crystal; space group; system; functional; result
Hf11MgCu3Ag9(010) surface; Imm2, No. 44; -; ML-RPBE; energy of oxygen adsorption with the revised Perdew–Burke–Ernzerhof (RPBE) functional -2.21 eV
La2Au3Al6(10-11) surface; P-62m, No. 189; -; an ML model of the study of adsorption in HSE06 (starting from r²SCAN's structures); H adsorption energy (HSE06) -0.59 eV
Ni2Pt; P-3m1; (0001) surface; ML-RPBE; energy of hydrogen adsorption with the revised Perdew–Burke–Ernzerhof (RPBE) functional -0.07 eV
MoCo2Zn(210) surface; Fm-3m, No. 225; -; ML-RPBE; energy of hydrogen adsorption with the revised Perdew–Burke–Ernzerhof (RPBE) functional -0.61 eV
Al5Se6S2(100) surface; P4332, No. 212; -; ML-BEEF-vdW, on RPBE's structures; energy of adsorption E_ad of hydrogen at the BEEF-vdW level -0.16 eV
KPd15AsS2(001) surface; P1, No. 1; -; ML-RPBE; energy of hydrogen adsorption with the revised Perdew–Burke–Ernzerhof (RPBE) functional -0.19 eV
BaSrPtGa(11-26) surface; R3m, No. 160; -; ML-RPBE; energy of hydrogen adsorption with the revised Perdew–Burke–Ernzerhof (RPBE) functional -0.33 eV
InGa2Co7Si; Cmmm; (131) surface; ML-RPBE; energy of carbon adsorption with the revised Perdew–Burke–Ernzerhof (RPBE) functional 1.72 eV
Ti3Sn7(510) surface; C2/m, No. 12; -; an ML model of the study of adsorption in HSE06 (starting from r²SCAN's structures); O adsorption energy (HSE06) -1.47 eV
LaNiSb4(20-1) surface; Cm, No. 8; -; an ML model of the study of adsorption in HSE06+D4 (starting from r²SCAN's structures); fluorine adsorption energy E_ads at the HSE06-D4 level -1.33 eV
ZrMoBSi(010) surface; Cmcm, No. 63; -; an ML model of the study of adsorption in HSE06 (starting from r²SCAN's structures); H adsorption energy (HSE06) -0.55 eV
La2Cu2Bi(010) surface; Cmmm, No. 65; -; an ML model of the study of adsorption in HSE06 (starting from r²SCAN's structures); ΔE_ads(CO) at the HSE06 level -1.41 eV
CoRhAs2(120) surface; P21/m, No. 11; -; an ML model of the study of adsorption in HSE06 (starting from r²SCAN's structures); S adsorption energy (HSE06) -0.50 eV
Ti4FeCo3(110) surface; P4/mmm, No. 123; -; ML-RPBE; energy of hydrogen adsorption with the revised Perdew–Burke–Ernzerhof (RPBE) functional -0.76 eV
Ru7ZrO16(010) surface; Immm, No. 71; -; an ML model of the study of adsorption in HSE06 (starting from r²SCAN's structures); H adsorption energy (HSE06) -1.16 eV
MoSbTe; P213; (100) surface; an ML model of the study of adsorption in HSE06+D4 (starting from r²SCAN+rVV10's structures); sulfur adsorption energy E_ads at the HSE06-D4 level -0.68 eV
MgPt4Al3; Fm-3m; (100) surface; ML-BEEF-vdW, on RPBE's structures; energy of adsorption E_ad of nitrogen at the BEEF-vdW level 0.66 eV
SrCaAuGa(111) surface; Amm2, No. 38; -; ML-BEEF-vdW, on RPBE's structures; energy of adsorption E_ad of oxygen at the BEEF-vdW level -1.93 eV
Ti3Ni3Sb4(110) surface; I-43d, No. 220; -; ML-RPBE; energy of oxygen adsorption with the revised Perdew–Burke–Ernzerhof (RPBE) functional -1.45 eV
MgZr4Co5(100) surface; P4/mmm, No. 123; -; ML-DFT (r2SCAN); adsorption energy of HCOO calculated with the r²SCAN functional -3.79 eV
Ca3Ir8B6(010) surface; Fmmm, No. 69; -; ML-DFT (r2SCAN); adsorption energy of OH calculated with the r²SCAN functional -2.09 eV
ThCu2Sn(0001) surface; P63/mmc, No. 194; -; ML-RPBE; energy of adsorption of OH (GGA-RPBE) -1.82 eV
Sc3Cu2Ag(100) surface; P4/mmm, No. 123; -; ML-DFT (r2SCAN); r²SCAN ΔE_ads(F) -3.09 eV
Ba2Ca2Ni3(01-12) surface; R-3, No. 148; -; ML-DFT (r2SCAN); r²SCAN ΔE_ads(H) -0.75 eV
Sc2Mn3Ni; P63/mmc; (0001) surface; ML-DFT (r2SCAN); r²SCAN ΔE_ads(H) -0.84 eV
Sn3Se4(111) surface; Fd-3m, No. 227; -; an ML model of the study of adsorption in HSE06 (starting from r²SCAN's structures); ΔE_ads(OH) at the HSE06 level 0.43 eV
YTaC2; R-3m; (01-18) surface; ML-RPBE; energy of adsorption of OH (GGA-RPBE) -0.49 eV
Ni4RhGaZn4(11-20) surface; R3m, No. 160; -; an ML model of the study of adsorption in HSE06+D4 (starting from r²SCAN's structures); hydrogen adsorption energy E_ads at the HSE06-D4 level -0.74 eV
Zn4SnS5(100) surface; I-4m2, No. 119; -; ML-DFT (r2SCAN); r²SCAN ΔE_ads(H) 0.83 eV
Y2MgFeO6; P-1; (1-10) surface; ML-DFT (r2SCAN); adsorption energy of CH3 calculated with the r²SCAN functional -0.42 eV
Ta2OsIr(001) surface; P4/mmm, No. 123; -; ML-RPBE; energy of hydrogen adsorption with the revised Perdew–Burke–Ernzerhof (RPBE) functional -0.56 eV
Hf16Mn3V3Si6C12(01-114) surface; R-3m, No. 166; -; an ML model of the study of adsorption in HSE06+D4 (starting from r²SCAN's structures); hydrogen adsorption energy E_ads at the HSE06-D4 level -1.16 eV